Rough figures, taken from calculations and perturbed at random

zinc blende ZnS (F-43m, no. 216), point defect Ag_{Zn}; approximate HSE06 hybrid DFT; transition level above valence band (0/-1): 0.4 eV
Ge, (B_{Ge}–In_{Ge}) defect complex; approximate HSE06 hybrid DFT; binding energy (positive if they attract) (B_Ge(-1) + In_Ge(-1) → B_Ge–In_Ge(-2)): 0.14 eV
zircon-type ZrSiO₄, (Al_{Si}–v_{O}) defect complex; approximate HSE06 hybrid DFT; transition level below conduction band (+1/0): 2.49 eV
c-In₂O₃, (Sn_{In}–Oᵢ) defect complex; approximate HSE06 hybrid DFT; binding energy (positive if they attract) (between neutral defects): -0.35 eV
hexagonal La₂O₃, (F_{O}–v_{O}) defect complex; approximate HSE06 hybrid DFT (remark: a level of F_O(0) may be missing); binding energy (positive if they attract) (between neutral defects): -0.07 eV
argutite (GeO₂), (Al_{Ge}–Sb_{Ge}) defect complex; approximate HSE06 hybrid DFT; binding energy (positive if they attract) (Fermi level at the valence band's top): 0.14 eV
4H-SiC, (Ga_{Si}–N_{C}) defect complex; approximate HSE06 hybrid DFT; binding energy (positive if they attract) (Fermi level at the conduction band's bottom): 1.3 eV
tetragonal SnO, (Ga_{Sn}–Ga_{Sn}) defect complex; approximate HSE06 hybrid DFT; transition level below conduction band (+2/0): 0.19 eV
BAs (F-43m), Be migration by the vacancy mechanism, zinc-blende, on B's site, paired with a vacancy of B, charge -4; approximate r2SCAN meta-GGA (remark: The guest and the vacancy have formal charges of one sign, so they may repel, and be kept together only by the definition; In r2SCAN a form with the empty site further from the guest, or the host further rearranged, lies up to 0.3 eV below the lowest compact form; The r2SCAN search in 216 sites also met a path whose top is at only about 3.1 eV); migration barrier (in all three dimensions): 2.93 eV
zinc-blende GaP (F-43m), Mg on Ga's site next to a vacancy of P; approximate HSE06 hybrid DFT (remark: v_P can rearrange into a lower defect); binding energy (positive if they attract) (Mg_Ga(-1) + v_P(-2) → Mg_Ga–v_P(-3)): 0.12 eV
monoclinic ZrO₂, (Sc_{Zr}–Ta_{Zr}) defect complex; approximate HSE06 hybrid DFT; transition level above valence band (+1/0): 0.28 eV
ZnTe, migration of the P interstitial, q = +1; approximate r2SCAN meta-GGA; migration barrier (in all three dimensions): 0.97 eV
Pt, diffusion of Pt-site In via Pt vacancies; approximate r2SCAN meta-GGA; migration barrier (in all three dimensions): 1.02 eV
h-BN (P6₃/mmc, no. 194), (B_{N}–Mg_{B}) defect complex; approximate HSE06 hybrid DFT (remark: B_N–Mg_B(-3) has rearranged away from the named sites; B_N–Mg_B(-3) may not be converged); binding energy (positive if they attract) (Fermi level at the conduction band's bottom): -0.17 eV
tetragonal rutile SnO₂, point defect v_{Sn}; approximate HSE06 hybrid DFT (remark: v_Sn(0) can rearrange into a lower defect; the host may rearrange around v_Sn(0); the host may rearrange around v_Sn(-1); v_Sn can rearrange into a lower defect); transition level above valence band (0/-1): 2.18 eV
α-Al2O3 (R-3c), Ge on Al's site next to La on Al's site; approximate HSE06 hybrid DFT; binding energy (positive if they attract) (Ge_Al(+1) + La_Al(+1) → Ge_Al–La_Al(+2)): 0.22 eV
ZnSe, diffusion of Zn-site Ni via Zn vacancies, q = -2, unpaired electrons: 2; approximate r2SCAN meta-GGA; migration barrier (in all three dimensions): 1.17 eV
GaN, (S_{N}–v_{N}) defect complex; approximate HSE06 hybrid DFT; binding energy (positive if they attract) (S_N(+1) + v_N(0) → S_N–v_N(+1)): 0.85 eV
Si, (Se_{Si}–Siᵢ) defect complex; approximate HSE06 hybrid DFT (remark: Se_Si–Si_i(0) has rearranged away from the named sites); binding energy (positive if they attract) (Se_Si(0) + Si_i(0) → Se_Si–Si_i(0)): 3.45 eV
C-type Y₂O₃, (Al_{Y}–v_{O}) defect complex; approximate HSE06 hybrid DFT; binding energy (positive if they attract) (Fermi level at mid-gap): 0.87 eV
HfO₂ (Pca2₁, no. 29), (La_{Hf}–N_{O}) defect complex; approximate HSE06 hybrid DFT (remark: La_Hf–N_O(+4) has rearranged away from the named sites; La_Hf–N_O(+4) may not be converged; the host may rearrange around N_O(+5); N_O(+5) may not be converged); binding energy (positive if they attract) (La_Hf(-1) + N_O(+5) → La_Hf–N_O(+4)): 1.61 eV
AlN, (Li_{Al}–Mg_{Al}) defect complex; approximate HSE06 hybrid DFT; transition level above valence band (-2/-3): 2.53 eV
InGaZnO4 (P2/m), Li on Zn's site next to Li on Zn's site, an ordered alloy; approximate HSE06 hybrid DFT; binding energy (positive if they attract) (Li_Zn(-1) + Li_Zn(-1) → Li_Zn–Li_Zn(-2)): -0.83 eV
HfZrO4 (Pc), Mg on Hf's site next to Ti on Hf's site, an ordered alloy; approximate HSE06 hybrid DFT; binding energy (positive if they attract) (Fermi level at the conduction band's bottom): -0.3 eV